ML-r2SCAN+rVV10 gives the (011) surface plane of CHNaN2 (space group #19) an estimated band gap energy at the crystal face of 4.12 eV. ML-r2SCAN gives TiRu5Y2B2 (space group #127) a reflectivity at 450 nm of 49.3 %. ML-r2SCAN gives MoPrSe4Cl (space group #2) (for T = 300 K) a lattice thermal conductivity κL of 1.43 W/(m K). ML-r2SCAN predicts that NiRu3Al2 (space group Cmmm) has a spin polarization at the Fermi level of -7 %.